Machine-learning estimates, not calculations

formula & theory & remark & work of separation [J/m²] \\
\hline
hexagonal Sr(0001) on zircon GdVO$_{4}$(100) & ML-predicted r2SCAN+rVV10 & this method failed a lab check: work of separation & 1.83 \\
Fm-3m Ni(100) on P4/nmm LaOBr(001) & ML-predicted r2SCAN+rVV10 & this method failed a lab check: work of separation & 0.69 \\
P-6m2 TaN(10-10) on I-42d CuAlTe2(110) & ML-predicted r2SCAN+rVV10 & this method failed a lab check: work of separation & 0.68 \\
B1 ThSe(100) on rhombohedral RbSmO$_{2}$(0001) & ML-predicted r2SCAN+rVV10 & this method failed a lab check: work of separation & 0.2 \\
R-3m RbLuS2(0001) on R-3m RbHoS2(11-20) & ML-predicted r2SCAN+rVV10 & - & 0.28 \\
Pm-3m LuMg(100) on Fm-3m SrF2(111) & ML-predicted r2SCAN+rVV10 & this method failed a lab check: work of separation & 1.05 \\
cubic LaB$_{6}$(111) on hexagonal Zr(0001) & ML-predicted r2SCAN+rVV10 & - & 3.35 \\
tetragonal TiAl(001) on tetragonal FePt(100) & ML-predicted r2SCAN+rVV10 & - & 5.54 \\
CuAu-I-type MnPt(101) on body-centered cubic V(110) & ML-predicted r2SCAN+rVV10 & - & 4.82 \\
monoclinic NbTe$_{2}$(10-1) on tetragonal CaMoO$_{4}$(001) & ML-predicted r2SCAN+rVV10 & this method failed a lab check: work of separation & 0.31 \\
bcc Cr(100) on triclinic Nb$_{2}$Se$_{9}$(001) & ML-predicted r2SCAN+rVV10 & this method failed a lab check: work of separation & 2.58 \\
hexagonal WN(0001) on cubic TiN(100) & ML-predicted r2SCAN+rVV10 & - & 3.24 \\
L12 Ni$_{3}$Si(110) on scheelite-type SrZnF$_{4}$(101) & ML-predicted r2SCAN+rVV10 & this method failed a lab check: work of separation & 1.3 \\
Ce(001) on MoN(0001) (δ-MoN structure) & ML-predicted r2SCAN+rVV10 & this method has passed no lab check, and failed one on pairs that react & 4.18 \\
cubic CsPbCl$_{3}$(110) on cubic Rb$_{2}$S(110) & ML-predicted r2SCAN+rVV10 & - & 0.74 \\
tetragonal PbClF(001) on cubic MgS(100) & ML-predicted r2SCAN+rVV10 & - & 0.28 \\
hexagonal Tb(10-10) on WC-type ZrTe(10-11) & ML-predicted r2SCAN+rVV10 & - & 2.21 \\
TiAl-terminated Ti$_{3}$AlN(111) (antiperovskite structure) with a Re(0001) overlayer & ML-predicted r2SCAN+rVV10 & this method has passed no lab check, and failed one on pairs that react & 5.21 \\
Fm-3m PbTe(110) on I41/amd Mg2NF(101) & ML-predicted r2SCAN+rVV10 & - & 0.57 \\
CsCl-type YAg(110) on trigonal TiTe$_{2}$(0001) & ML-predicted r2SCAN+rVV10 & - & 1.57 \\
cubic PdCu$_{3}$(110) on hexagonal Ho(10-10) & ML-predicted r2SCAN+rVV10 & - & 3.73 \\
cubic YZn(100) on orthorhombic Y$_{3}$GaO$_{6}$(110) & ML-predicted r2SCAN+rVV10 & this method failed a lab check: work of separation & 1.54 \\
hexagonal MnBi(10-10) on trigonal SrMg$_{2}$N$_{2}$(0001) & ML-predicted r2SCAN+rVV10 & this method failed a lab check: work of separation & 0.62 \\
Chevrel-phase Mo$_{3}$Te$_{4}$(10-11) on B2 LiTl(110) & ML-predicted r2SCAN+rVV10 & - & 1.05 \\
trigonal Ag$_{2}$BaS$_{2}$(0001) on trigonal La$_{2}$O$_{3}$(01-11) & ML-predicted r2SCAN+rVV10 & - & 0.78 \\
MgCu2-type ZrW$_{2}$(100) on 3C-Ag(100) & ML-predicted r2SCAN+rVV10 & - & 3.05 \\
hexagonal Zr(0001) on trigonal CaMg$_{2}$Sb$_{2}$(0001) & ML-predicted r2SCAN+rVV10 & this method failed a lab check: work of separation & 1.64 \\
CrSi2-type TaGe$_{2}$(10-10) on cubic OsSi(110) & ML-predicted r2SCAN+rVV10 & this method failed a lab check: work of separation & 3.55 \\
TiSi$_{2}$(111) [Fddd] on cubic MgPd(110) & ML-predicted r2SCAN+rVV10 & - & 2.38 \\
Pm-3m TiRu(111) on Fd-3m HfMo2(110) & ML-predicted r2SCAN+rVV10 & - & 5.31 \\
cubic LaRu$_{2}$(111) on hexagonal Co(10-11) & ML-predicted r2SCAN+rVV10 & - & 3.18 \\
PbWO$_{4}$(001) (scheelite structure) with a Re(0001) overlayer & ML-predicted r2SCAN+rVV10 & this method failed a lab check: a work of adhesion's change between two substrates & 1.03 \\